# Output of a DFT surrogate for possibly hypothetical materials (not calculations)

Crystal & Functional & Remark & Formation energy [eV/atom] \\
\hline
melt-quenched amorphous Si$_{0.73}$Ba$_{0.27}$O$_{1.153}$N$_{0.384}$ & ML-r2SCAN+rVV10 & a learned potential made the glass & -2.60 \\
melt-quenched amorphous Ti$_{0.58}$Zr$_{0.21}$Ba$_{0.21}$O$_{0.84}$N$_{0.633}$ & ML-r2SCAN+rVV10 & a learned potential made the glass & -2.60 \\
melt-quenched amorphous 70.1HfO$_2$–22.3SiO$_2$–6.1TiO$_2$–1.5Al$_2$O$_3$ (mol%) & ML-r2SCAN+rVV10 & a learned potential made the glass & -3.49 \\
melt-quenched amorphous Ge$_{25}$Sb$_{31}$Se$_{30}$Te$_{14}$ & ML-r2SCAN+rVV10 & a learned potential made the glass & -0.03 \\
melt-quenched amorphous 84Al$_2$O$_3$–16Y$_2$O$_3$ (mol%) & ML-r2SCAN+rVV10 & a learned potential made the glass & -3.34 \\
amorphous Ta73B21Sc6 & ML-r2SCAN & a learned potential made the glass & -0.05 \\
melt-quenched amorphous 54.6ZrO$_2$–36.1BaO–9.3Ta$_2$O$_5$ (mol%) & ML-r2SCAN+rVV10 & a learned potential made the glass & -3.47 \\
melt-quenched amorphous 85.1SiO$_2$–14.9Ga$_2$O$_3$ (mol%) & ML-r2SCAN+rVV10 & a learned potential made the glass & -2.70 \\
melt-quenched amorphous 75HfO$_2$–14.4Ta$_2$O$_5$–10.6Al$_2$O$_3$ (mol%) & ML-r2SCAN+rVV10 & a learned potential made the glass & -3.48 \\
melt-quenched amorphous 18.3Al$_2$O$_3$–32TeO$_2$–29.6WO$_3$–20.1ZnO (mol%) & ML-r2SCAN+rVV10 & a learned potential made the glass & -2.15 \\
melt-quenched amorphous Ga$_{24}$Bi$_{13}$S$_{39}$Te$_{24}$ & ML-r2SCAN+rVV10 & a learned potential made the glass & -0.41 \\
melt-quenched amorphous 56.5B$_2$O$_3$–17.4Al$_2$O$_3$–26.1ZrO$_2$ (mol%) & ML-r2SCAN+rVV10 & a learned potential made the glass & -2.84 \\